Estimated by a model fitted to DFT

[ML-predicted r²SCAN+rVV10] MnPS3(001) on top of Ge4As2Te7(0001): work of separation = 0.2 J/m²
[ML-predicted r²SCAN+rVV10] CoAl(110) on Nb2C(0001) (anti-CdI2 structure) (remark: this method has passed no lab check, and failed one on pairs that react): work of separation = 4.8 J/m²
[ML-predicted r²SCAN+rVV10] PdSb2(110) on top of Si(111) (remark: this method failed a lab check: work of separation): work of separation = 2.1 J/m²
[ML-predicted r²SCAN+rVV10] P63/mmc Tl(10-10) on R32 Ni3S2(10-11): work of separation = 1 J/m²
[ML-predicted r²SCAN+rVV10] P6/mmm TiB2(0001) on C2/m Sb2AsS2(20-1) (remark: this method failed a lab check: work of separation): work of separation = 3.6 J/m²
[ML-predicted r²SCAN+rVV10] Pt2Si(112) on top of La2TiO5(100) (remark: this method failed a lab check: work of separation): work of separation = 1.7 J/m²
[ML-predicted r²SCAN+rVV10] Pnnm CrB4(001) on P21/c Pd7Se2(100): work of separation = 3.5 J/m²
[ML-predicted r²SCAN+rVV10] VNi3(112) on top of Zr(10-10): work of separation = 4.5 J/m²
[ML-predicted r²SCAN+rVV10] LaCu2(0001) on top of Na(110): work of separation = 1.3 J/m²
[ML-predicted r²SCAN+rVV10] Pm-3m Ni3Si(110) on Fm-3m Pb(111): work of separation = 2.8 J/m²
[ML-predicted r²SCAN+rVV10] Ba2ZnSb2(011) on top of V2MoO8(010): work of separation = 1.4 J/m²
[ML-predicted r²SCAN+rVV10] Ag(111) on top of NdMg2(110): work of separation = 1.9 J/m²